# Estimates from a network trained on simulations for possibly hypothetical materials (not simulated directly)

TiO2 in Pca21, N on O's site, in the growth that favours it most / ML-r²SCAN with HSE06 band edges (remark: further charges may be stable) / formation energy with the Fermi level at midgap: 2.3 eV
La3Ga5ZrO14 in P321, interstitial Ag / an ML model of the study of a defect (r²SCAN, against HSE06's band edges) (remark: further charges may be stable) / energy of formation of the defect with the Fermi energy at the gap centre, in the growth limit that favours it: 2.7 eV